FrCuF6 (R-3) was studied in ML-r²SCAN, where its universal anisotropy index equals 1.71.